Task: estimate the ML-r2SCAN+rVV10 result for a two-layer LiAlP2S6 slab (remark: this method failed a lab check).
Answer: separation work 0.230 J m⁻²

Q: What does ML-r2SCAN+rVV10 give for a two-layer LaTe2 slab (remark: this method failed a lab check)?
A: The separation work is 0.358 J m⁻².

Q: What does ML-r2SCAN+rVV10 give for a two-layer Hf2PSe2 slab (remark: this method failed a lab check)?
A: The separation work is 0.340 J m⁻².

Task: estimate the ML-r2SCAN+rVV10 result for a two-layer PbSe2 slab (remark: this method failed a lab check).
Answer: separation work 0.336 J m⁻²

Task: estimate the ML-r2SCAN+rVV10 result for a two-layer CaS2 slab (remark: this method failed a lab check).
Answer: separation work 0.323 J m⁻²

Q: What does ML-r2SCAN+rVV10 give for a two-layer GaBr2 slab (remark: this method failed a lab check)?
A: The separation work is 0.182 J m⁻².

Q: What does ML-r2SCAN+rVV10 give for a two-layer AlTe slab (remark: this method failed a lab check)?
A: The separation work is 0.215 J m⁻².

Q: What does ML-r2SCAN+rVV10 give for bilayer HfSiTe (remark: this method failed a lab check)?
A: The separation work is 0.442 J m⁻².

Q: What does ML-r2SCAN+rVV10 give for a two-layer Zr2SiAsSe2 slab (remark: this method failed a lab check)?
A: The separation work is 0.417 J m⁻².

Task: estimate the ML-r2SCAN+rVV10 result for a two-layer YCBr slab (remark: this method failed a lab check).
Answer: separation work 0.226 J m⁻²

Q: What does ML-r2SCAN+rVV10 give for a two-layer NbOBr2 slab (remark: this method failed a lab check)?
A: The separation work is 0.226 J m⁻².

Q: What does ML-r2SCAN+rVV10 give for a two-layer Ti3BrCl7 slab (remark: this method failed a lab check)?
A: The separation work is 0.200 J m⁻².

Q: What does ML-r2SCAN+rVV10 give for a two-layer Ag2WS4 slab (remark: this method failed a lab check)?
A: The separation work is 0.232 J m⁻².

Task: estimate the ML-r2SCAN+rVV10 result for a two-layer TaFe2Te3 slab (remark: this method failed a lab check).
Answer: separation work 0.340 J m⁻²

Task: estimate the ML-r2SCAN+rVV10 result for bilayer Mg3Ge4O10(OH)2 (remark: this method failed a lab check).
Answer: separation work 0.316 J m⁻²

Task: estimate the ML-r2SCAN+rVV10 result for a two-layer RuOCl2 slab (remark: this method failed a lab check).
Answer: separation work 0.270 J m⁻²

Q: What does ML-r2SCAN+rVV10 give for a two-layer ZrAgP2Se6 slab (remark: this method failed a lab check)?
A: The separation work is 0.264 J m⁻².

Task: estimate the ML-r2SCAN+rVV10 result for a two-layer AsSeO4(OH) slab (remark: this method failed a lab check).
Answer: separation work 0.295 J m⁻²

Q: What does ML-r2SCAN+rVV10 give for bilayer ScCl3 (remark: this method failed a lab check)?
A: The separation work is 0.162 J m⁻².

Q: What does ML-r2SCAN+rVV10 give for a two-layer TaOsTe4 slab (remark: this method failed a lab check)?
A: The separation work is 0.364 J m⁻².

Task: estimate the ML-r2SCAN+rVV10 result for bilayer Mn3Te4 (remark: this method failed a lab check).
Answer: separation work 0.505 J m⁻²

Task: estimate the ML-r2SCAN+rVV10 result for a two-layer TaMnSe3 slab (remark: this method failed a lab check).
Answer: separation work 0.326 J m⁻²

Q: What does ML-r2SCAN+rVV10 give for bilayer YOCl (remark: this method failed a lab check)?
A: The separation work is 0.266 J m⁻².

Q: What does ML-r2SCAN+rVV10 give for a two-layer V2PdSe6 slab (remark: this method failed a lab check)?
A: The separation work is 0.378 J m⁻².

Q: What does ML-r2SCAN+rVV10 give for bilayer As2S3 (space group 2) (remark: this method failed a lab check)?
A: The separation work is 0.261 J m⁻².

Q: What does ML-r2SCAN+rVV10 give for a two-layer Ni2SbTe2 slab (remark: this method failed a lab check)?
A: The separation work is 0.423 J m⁻².

Q: What does ML-r2SCAN+rVV10 give for a two-layer VCoSe4 slab (remark: this method failed a lab check)?
A: The separation work is 0.392 J m⁻².

Q: What does ML-r2SCAN+rVV10 give for a two-layer LaTe2I2 slab (remark: this method failed a lab check)?
A: The separation work is 0.232 J m⁻².

Q: What does ML-r2SCAN+rVV10 give for a two-layer Hf3Te2 slab (remark: this method failed a lab check)?
A: The separation work is 0.459 J m⁻².

Q: What does ML-r2SCAN+rVV10 give for bilayer CrP2S7 (remark: this method failed a lab check)?
A: The separation work is 0.222 J m⁻².

Q: What does ML-r2SCAN+rVV10 give for a two-layer NbNSe slab (remark: this method failed a lab check)?
A: The separation work is 0.331 J m⁻².